Approximate values from a learned model for known or invented materials (not simulated directly):

Compound  Symmetry  Case  Theory  Remark  Result
MgSe2O6F2  Cmce  at 300 K  ML-r²SCAN+rVV10  -  median phonon group velocity (heat-carrying modes) 2.34 km/s
Ho2Zn(SO4)2(TeO3)2  P-1  -  ML-HSE  4f levels left out  predicted minimum direct band gap 5.83 eV